A fitted model's guesses.

ML-r2SCAN with HSE06 band edges predicts that Cr_Cu in monoclinic CuSc3O5 in P21/m (growth conditions most conducive to defect formation) (remark: further charges may be stable) has a formation energy with Fermi level in mid gap of 3.10 eV.